Approximate values from a learned model:

ML-r²SCAN with HSE06 band edges predicts that P on Lu's site in B3LuP4 [I-42m] (in the growth that favours it most) (remark: further charges may be stable) has a formation energy in the 0 charge state with the Fermi level at the valence band maximum of 2.20 eV.

ML-r²SCAN+rVV10 with HSE06 band edges gives N_Te in Ag2Ga2TeSe3 [C2] (optimal growth conditions for forming the defect) (remark: further charges may be stable) a formation energy in the 0 charge state with the Fermi level at the valence band maximum of 3.09 eV.

ML-r²SCAN with HSE06 band edges predicts that N_O in BaBi2O4 [C2/m] (optimal growth conditions for forming the defect) (remark: further charges may be stable) has a formation energy in the 0 charge state with the Fermi level at the valence band maximum of 3.37 eV.

ML-r²SCAN with HSE06 band edges gives Br_O in MgCO3 (magnesium carbonate) [R-3c] (optimal growth conditions for forming the defect) (remark: further charges may be stable) a formation energy in the 0 charge state with the Fermi level at the valence band maximum of 5.11 eV.

ML-r²SCAN with HSE06 band edges predicts that W on Ta's site in Ta2O5 [C2/c] (in the growth that favours it most) (remark: further charges may be stable) has a formation energy in the 0 charge state with the Fermi level at the valence band maximum of 0.89 eV.

ML-r²SCAN+rVV10 with HSE06 band edges predicts that Cu_Cd in Cd7ZnTe8 [F-43m] (optimal growth conditions for forming the defect) (remark: further charges may be stable) has a formation energy in the 0 charge state with the Fermi level at the valence band maximum of 0.72 eV.

ML-r²SCAN+rVV10 with HSE06 band edges gives Te_i in Zn8Te7Se [F-43m] (optimal growth conditions for forming the defect) (remark: further charges may be stable) a formation energy in the 0 charge state with the Fermi level at the valence band maximum of 2.52 eV.

ML-r²SCAN+rVV10 with HSE06 band edges predicts that Li_Ca in CaYCuS3 [Pnma] (optimal growth conditions for forming the defect) (remark: further charges may be stable) has a formation energy in the 0 charge state with the Fermi level at the valence band maximum of 1.05 eV.

ML-r²SCAN+rVV10 with HSE06 band edges predicts that H_i in Ag2GeTe3 [Cc] (optimal growth conditions for forming the defect) (remark: further charges may be stable) has a formation energy in the 0 charge state with the Fermi level at the valence band maximum of 1.58 eV.

ML-r²SCAN+rVV10 with HSE06 band edges predicts that Zn on Al's site in AgZn2AlSe4 [I-42m] (in the growth that favours it most) (remark: further charges may be stable) has a formation energy in the 0 charge state with the Fermi level at the valence band maximum of 1.07 eV.

ML-r²SCAN+rVV10 with HSE06 band edges gives Se_As in GeAs4Se8 [F-43m] (optimal growth conditions for forming the defect) (remark: further charges may be stable) a formation energy in the 0 charge state with the Fermi level at the valence band maximum of 1.03 eV.

ML-r²SCAN with HSE06 band edges gives V on Ce's site in CeVO4 [I41/amd] (in the growth that favours it most) (remark: further charges may be stable) a formation energy in the 0 charge state with the Fermi level at the valence band maximum of 1.88 eV.